Values estimated by a neural network for known or invented materials:

## ScB2/ZnO (0001) Schottky junction
ML-DFT-r2SCAN results
specific interfacial energy: -4.28 J m⁻²

## Au3In/GaN (0001) Schottky junction
ML-DFT-r2SCAN results
specific interfacial energy: 1.03 J m⁻²

## LaZn5/c-BN (110) Schottky junction
ML-DFT-r2SCAN results
specific interfacial energy: 3.16 J m⁻²

## Cr3Si on AlGaAs2(110)
ML-DFT-r2SCAN results
specific interfacial energy: 2.14 J m⁻²